a-As26Te65S9; an ML model of a learned potential; density: 5.3 g/cm³
Sr0.5Ca0.5TiO3/BiAl0.25Sc0.75O3 on SrHf0.5Ti0.5O3(001); an ML model of a dielectric-dependent hybrid+SOC (remark: this method failed a lab check); electron barrier from the first layer into the second: 0.5 eV
Cu(111)/calcium hexaboride-structured YB6(111) interface; ML-r2SCAN+rVV10 (remark: this method failed a lab check); work of separation: 2.2 J/m²
Nb (columbium), Sc as a dilute alloying solute; ML-r2SCAN; heat of solution from its element: 0.6 eV
Sc8UGe2S8 (space group #5), (010) facet; ML-r2SCAN; surface energy: 0.7 J/m2
Li-Mg-Zn-Pd compound Li6Mg3Zn12Pd8 (space group #62); ML-r2SCAN; formation energy: -0.5 eV/atom
orthorhombic Sr2Si(100)/SiO2(101) (P41212) heterostructure, lattice match 3; ML-r2SCAN+rVV10 with HSE06 band edges; valence offset (film less substrate): 5.2 eV
Zn(0001)/Zr-terminated orthorhombic perovskite-structured SrZrO3(101) interface; ML-r2SCAN+rVV10 (remark: this method failed a lab check); work of separation: 0.8 J/m²
Mg-La-Ir compound Mg3LaIr2 (space group #12); ML-r2SCAN; estimated band gap: 0.0 eV
AlAsO4 (aluminum orthoarsenate) (space group #1); ML-r2SCAN; electronic permittivity by r2SCAN: 2.4
β-Al0.5In0.5GaO3/β-AlGaO3 heterostructure grown on β-Al0.5In0.25Ga1.25O3(010); an ML model of a dielectric-dependent hybrid+SOC (remark: this method failed a lab check); hole barrier from the first layer into the second: 0.2 eV
Sr3(AsO4)2 (space group R-3m); ML-HSE06, on the structure from r2SCAN; electronic permittivity in HSE06: 3.1